Predictions of a model fitted to DFT for materials that may not exist (not first-principles results).

Formula, Space group, System, Functional, Remark, Result
calcium orthovanadate (010), Cmce, -, ML-r2SCAN meta-GGA, -, predicted surface bandgap Eg 3.59 eV
YNi3B2Pt6Rh, Cmmm, -, ML-r2SCAN meta-GGA, -, interband imaginary permittivity ε″ at 5 eV 7.38
CdAlSbTe, R3m, "Li dopant on a Cd site, growth conditions most conducive to defect formation", ML-r2SCAN+rVV10 with HSE06 band edges, further charges may be stable, formation energy at the VBM for charge state 0 1.11 eV
C18H34MgN4O14, P-1, -, ML-r2SCAN with spin–orbit coupling, -, r2SCAN gap with SOC 3.53 eV
NaLi3Ti8Ga4O24, P1, -, ML-r2SCAN shifted to the HSE06 gap, -, photon energy hν at the 10 per micron onset of direct absorption 5.09 eV
V2GaSi2, Immm, -, ML-r2SCAN meta-GGA, -, width of the hyperbolic frequency range 0.000 eV
SrNi2Ga5, Immm, -, ML-r2SCAN meta-GGA, -, wavelength of the reflectance dip 449 nm
Y4Al2P, C2/m, -, ML-r2SCAN meta-GGA, -, density of electronic states at εF 0.625 per eV per atom
Mg2Pt4AlSi3, P-4m2, -, ML-r2SCAN meta-GGA, -, interband imaginary permittivity ε″ at 1.5 eV 23.0
MnFe2BiO8, Cmmm, -, ML-r2SCAN+U, -, phonon contribution to the Helmholtz free energy (T = 200 K) 57.6 meV atom⁻¹
TaRuPd2, P4/mmm, -, ML-r2SCAN meta-GGA, -, stiffness matrix element C44 156.2 GPa
Ru3Al4Ge2, C2, -, ML-r2SCAN meta-GGA, -, Poisson ratio 0.251